Machine-learning estimates, not calculations

According to ML-estimated HSE06, a complex of a missing Zr atom and In at the Hf position in ordered Hf0.5Zr0.5O2 [Pc] (long-range-ordered alloy) has an association energy (neutral pair from neutral constituents, positive if bound) of 0.84 eV.

According to ML-estimated HSE06, C on Al's site next to Sr on La's site in rhombohedral LaAlO3 [R-3c] (remark: shallow levels aren't counted) has a (+1/0) charge transition level above the VBM of 0.66 eV.

At the estimated HSE06 level, a complex of La at the Si position and Cd at the Si position in Si2N2O [Cmc21] shows an association energy (Cd_Si (q = 0) + La_Si (q = +1) ⇌ (Cd_Si–La_Si) (q = +1), positive if bound) of 1.15 eV.

At the estimated HSE06 level, a complex of Cl at the N position and C at the Ga position in GaN (remark: shallow levels aren't counted) shows a (+1/0) charge transition level above the VBM of 3.06 eV.

At the ML-HSE06 level, a complex of Sn at the Zr position and Cl at the O position in baddeleyite (ZrO2) (remark: shallow levels aren't counted) shows a (+4/+3) charge transition level above the VBM of 0.01 eV.

At the ML-predicted HSE06 level, Al on Ga's site next to interstitial As in zinc-blende GaAs [F-43m] (remark: shallow levels aren't counted) shows a (0/−1) charge transition level above the VBM of 0.86 eV.

According to ML-HSE06, Lu on Ti's site next to Si on O's site in anatase TiO2 [I41/amd] (remark: shallow levels aren't counted) has a (−1/−2) charge transition level above the VBM of 3.34 eV.

According to ML-estimated HSE06, S on O's site next to interstitial Co in cubic Sc2O3 [Ia-3] (remark: shallow levels aren't counted) has a (+7/+6) charge transition level below the CBM of 5.37 eV.

According to surrogate HSE06, a complex of Fe at an interstitial site and F at the O position in monoclinic HfO2 has an association energy (F_O (q = +1) + Fe_i (q = 0) ⇌ (F_O–Fe_i) (q = +1), positive if bound) of 0.19 eV.

According to ML-predicted HSE06, interstitial Cu next to interstitial O in diamond cubic Si [Fd-3m] (remark: shallow levels aren't counted) has a (+1/0) charge transition level below the CBM of 0.07 eV.

According to ML-predicted HSE06, a complex of Zr at the B position and Sb at the B position in hexagonal BN has an association energy (Sb_B (q = 0) + Zr_B (q = +1) ⇌ (Sb_B–Zr_B) (q = +1), positive if bound) of 0.74 eV.

According to ML-r2SCAN, interstitial S diffusion in fluorite-type CaF2 (charge state 0) has a migration barrier of 0.62 eV.

At the ML-predicted HSE06 level, a complex of Ni at an interstitial site and a missing Si atom in 4H-SiC (remark: shallow levels aren't counted) shows a (−2/−3) charge transition level above the VBM of 3.09 eV.

At the ML-estimated r2SCAN level, interstitial N diffusion in zircon-type ZrSiO4 (charge state +1) shows a migration barrier of 1.84 eV.

At the ML-estimated HSE06 level, a complex of Li at an interstitial site and Mo at the Ga position in CuAu-I ordered In0.5Ga0.5As [P-4m2] (long-range-ordered alloy) shows an association energy (Mo_Ga (q = +1) + Li_i (q = +1) ⇌ (Mo_Ga–Li_i) (q = +2), positive if bound) of -0.22 eV.

At the estimated HSE06 level, a complex of a missing Si atom and Sn at the Ge position in zincblende Si0.5Ge0.5 (long-range-ordered alloy) shows an association energy (Fermi energy at the conduction band edge, positive if bound) of 0.7 eV.

At the ML-estimated HSE06 level, a complex of Cr at an interstitial site and a monovacancy in Ge (remark: shallow levels aren't counted) shows a (0/−1) charge transition level above the VBM of 0.18 eV.

At the ML-predicted r2SCAN level, interstitial Pt diffusion in AlN (charge state +1) shows a migration barrier of 1.13 eV.

According to ML-predicted HSE06, a complex of Te at the S position and Sn at the Mo position in 2H-MoS2 [P63/mmc] has an association energy (Sn_Mo (q = -1) + Te_S (q = 0) ⇌ (Sn_Mo–Te_S) (q = -1), positive if bound) of 0.09 eV.

According to ML-r2SCAN, interstitial Br diffusion in rhombohedral YOF (charge state -1) has a migration barrier of 1.12 eV.

At the ML-predicted HSE06 level, C migration by the vacancy mechanism in ZnSe [F-43m] (zinc-blende, on Se's site, paired with a vacancy of Se, charge -2) shows a migration barrier of 2.41 eV.

According to ML-predicted HSE06, a complex of Mn at an interstitial site and Na at the Mg position in MgO has an association energy (Na_Mg (q = -1) + Mn_i (q = +1) ⇌ (Na_Mg–Mn_i) (q = 0), positive if bound) of 0.67 eV.

At the ML-r2SCAN level, interstitial B diffusion in rhombohedral TaLiO3 (charge state +1) shows a migration barrier of 1.24 eV.

At the surrogate r2SCAN level, interstitial Al diffusion in InP (charge state +1) shows a migration barrier of 1.2 eV.

At the ML-HSE06 level, a complex of a B self-interstitial and Ge at the B position in cubic BAs (remark: shallow levels aren't counted) shows a (+1/0) charge transition level below the CBM of 1.23 eV.

According to ML-predicted HSE06, In on Ge's site next to Zr on Ge's site in α-quartz GeO2 [P3121] has an association energy (In_Ge (q = 0) + Zr_Ge (q = 0) ⇌ (In_Ge–Zr_Ge) (q = 0), positive if bound) of 0.31 eV.

According to ML-estimated HSE06, N on Te's site next to interstitial Ni in ZnTe [F-43m] has an association energy (neutral pair from neutral constituents, positive if bound) of 1.25 eV.

At the estimated HSE06 level, a complex of H at an interstitial site and In at the Al position in alpha-Al2O3 shows an association energy (neutral pair from neutral constituents, positive if bound) of 0.16 eV.

According to surrogate HSE06, a complex of Ca at the Si position and Al at the Si position in beta-Si3N4 (remark: shallow levels aren't counted) has a (+1/0) charge transition level above the VBM of 0.32 eV.

At the surrogate HSE06 level, a complex of Te at the O position and Li at the Zn position in ZnGaInO4 [P2/m] (long-range-ordered alloy) (remark: shallow levels aren't counted) shows a (+3/+1) charge transition level below the CBM of 1.93 eV.

At the ML-predicted HSE06 level, a complex of H at an interstitial site and Cu at an interstitial site in α-quartz SiO2 shows an association energy (Cu_i (q = +1) + H_i (q = -1) ⇌ (Cu_i–H_i) (q = 0), positive if bound) of 2.32 eV.

According to ML-estimated HSE06, a complex of La at the Ga position and Hf at the Ga position in beta-Ga2O3 [C2/m] (remark: shallow levels aren't counted) has a (+2/+1) charge transition level above the VBM of 0.32 eV.